Machine-learning estimates, not calculations

* I4/mmm Pt2Si(100) on Pm-3m NdCd(100): estimated r²SCAN+rVV10 ideal work of separation (W_sep) 3.64 J m-2
* orthorhombic Hf3AlN(001) deposited on cubic HfRu(110): estimated r²SCAN+rVV10 ideal work of separation (W_sep) 3.62 J m-2
* hexagonal Si3N4(10-10) deposited on rhombohedral La2GeI2(0001): estimated r²SCAN+rVV10 ideal work of separation (W_sep) 0.28 J m-2
* Im-3m W(110) on Pnnm CuSe2(101): estimated r²SCAN+rVV10 ideal work of separation (W_sep) 3.42 J m-2
* cubic SiC2N4(111) deposited on cubic K2Pt(111): estimated r²SCAN+rVV10 ideal work of separation (W_sep) 1.23 J m-2
* Fm-3m ThSe(100) on P-3m1 TiSe2(0001): estimated r²SCAN+rVV10 ideal work of separation (W_sep) 1.49 J m-2
* C11b TaNi2(001) deposited on orthorhombic Pt2Ge3(100): estimated r²SCAN+rVV10 ideal work of separation (W_sep) 3.63 J m-2
* cubic LaSe(100) deposited on trigonal SrMg2As2(10-11): estimated r²SCAN+rVV10 (remark: this method failed a lab check: work of separation) ideal work of separation (W_sep) 0.96 J m-2
* tetragonal Y2BiO2(103) deposited on rhombohedral InGaZnO4(11-20): estimated r²SCAN+rVV10 (remark: this method failed a lab check: work of separation) ideal work of separation (W_sep) 1.64 J m-2
* I41md NbP(001) on I41/amd Sn(100): estimated r²SCAN+rVV10 ideal work of separation (W_sep) 3.01 J m-2
* body-centered cubic Nb(111) deposited on face-centered cubic Pd(111): estimated r²SCAN+rVV10 ideal work of separation (W_sep) 4.51 J m-2
* full-Heusler Co2MnAl(100) deposited on α-Ta(100): estimated r²SCAN+rVV10 ideal work of separation (W_sep) 4.53 J m-2
* Al3Sc(111) bonded to diamond-structured C(111): estimated r²SCAN+rVV10 (remark: this method failed its lab check) separation work 1.24 J m-2
* Bi(0001) on LiCl(110) (rock salt structure): estimated r²SCAN+rVV10 (remark: this method failed a lab check: a work of adhesion's change between two substrates) separation work 0.21 J m-2
* R-3m BaSiF6(10-10) on Pnma Sr3SiO(010): estimated r²SCAN+rVV10 ideal work of separation (W_sep) 1.13 J m-2
* hexagonal Re(0001) deposited on hexagonal SrPd5(0001): estimated r²SCAN+rVV10 ideal work of separation (W_sep) 4.51 J m-2
* α-Al(111) deposited on tetragonal Co2B(211): estimated r²SCAN+rVV10 ideal work of separation (W_sep) 3.85 J m-2
* Zn(0001) on HfSi2(111) (C49 structure): estimated r²SCAN+rVV10 (remark: this method has passed no lab check, and failed one on pairs that react) separation work 1.55 J m-2
* Pm-3m HfRu(100) on I-42d MgGeAs2(110): estimated r²SCAN+rVV10 (remark: this method failed a lab check: work of separation) ideal work of separation (W_sep) 3.06 J m-2
* fcc Cu(111) deposited on rhombohedral NiTiO3(0001): estimated r²SCAN+rVV10 (remark: this method failed a lab check: work of separation) ideal work of separation (W_sep) 1.34 J m-2
* cubic Laves phase ZrW2(100) deposited on B2 NdCd(100): estimated r²SCAN+rVV10 ideal work of separation (W_sep) 3.86 J m-2
* hexagonal ScB2(11-20) deposited on hexagonal Tm(10-10): estimated r²SCAN+rVV10 ideal work of separation (W_sep) 3.86 J m-2
* cubic LaNi2(110) deposited on orthorhombic Hf3AlN(010): estimated r²SCAN+rVV10 ideal work of separation (W_sep) 3.61 J m-2
* P4/mbm Hf3Si2(110) on Cmcm TaB(111): estimated r²SCAN+rVV10 ideal work of separation (W_sep) 4.52 J m-2
* CsCl-type TiRe(110) deposited on CsCl-type VTc(111): estimated r²SCAN+rVV10 ideal work of separation (W_sep) 5.02 J m-2
* cubic Laves phase MgCu2(100) deposited on hexagonal V2AlC(0001): estimated r²SCAN+rVV10 ideal work of separation (W_sep) 3.67 J m-2
* cubic LaNi2(100) deposited on orthorhombic WP2(010): estimated r²SCAN+rVV10 ideal work of separation (W_sep) 2.94 J m-2
* Immm V3B4(112) on I4/mcm Hf2Ge(101): estimated r²SCAN+rVV10 ideal work of separation (W_sep) 3.98 J m-2
* L12 ThRh3(100) deposited on tetragonal NbRu(111): estimated r²SCAN+rVV10 ideal work of separation (W_sep) 5.66 J m-2
* V(110) on VSi2(0001) (C40 structure): estimated r²SCAN+rVV10 (remark: this method has passed no lab check, and failed one on pairs that react) separation work 5.09 J m-2
* Pnma Ni2Ge(101) on P63/mmc Ti(0001): estimated r²SCAN+rVV10 ideal work of separation (W_sep) 4.47 J m-2
* Pnma CaTiO3(001) on Fd-3m Si(100): estimated r²SCAN+rVV10 ideal work of separation (W_sep) 1.37 J m-2